Calculated results with some random noise added

- ZrO2 (P21/c), Zr-site Hf with an adjacent Zr vacancy, q = -4, monoclinic: approximate r2SCAN migration barrier (along [0 0 1]) 2.68 eV
- monoclinic HfO2 (P21/c), 1NN complex of Y substituting for Hf with S substituting for O: approximate HSE06 (remark: the host may rearrange around S_O–Y_Hf(+5); S_O–Y_Hf(+5) may not be converged; the host may rearrange around S_O(+6); S_O(+6) may not be converged; a level of S_O–Y_Hf may be missing) binding energy (positive if they attract) (S_O(+6) + Y_Hf(-1) → S_O–Y_Hf(+5)) 1.41 eV
- α-Al2O3, vacancy of O next to a vacancy of O: approximate HSE06 fixed-charge binding energy (q = +2) 0.63 eV
- SiC, Se_Si–V_Si pair, q = -2, 4H: approximate r2SCAN rate-limiting migration barrier (within the (0 0 1) plane) 5.11 eV